Rough figures, taken from calculations and perturbed at random

BN (F-43m), interstitially diffusing C with charge +2, zinc-blende; approximate r2SCAN; migration barrier (in all three dimensions) 1.47 eV
YF3, interstitially diffusing B with charge +3, orthorhombic; approximate r2SCAN; diffusion barrier (along [0 1 0]) 1.08 eV
GeO2 (P42/mnm), strontium migration by the vacancy mechanism, rutile, on Ge's site, paired with a vacancy of Ge, charge -6; approximate r2SCAN (remark: The guest and the vacancy have formal charges of one sign, so they may repel, and be kept together only by the definition); migration barrier (along [1 1 0]) 2.29 eV
Sc2O3, interstitial P with charge +5, bixbyite; approximate r2SCAN (remark: r2SCAN's barrier changed by -0.66 eV from the smaller supercell to the larger, so it may not be converged in the cell's size); migration barrier (in all three dimensions) 2.51 eV
orthorhombic Si2N2O, 0 state of interstitial Cu, unpaired electrons: 1; approximate HSE06; energy barrier for diffusion (excluding formation) (along [0 0 1]) 0.1 eV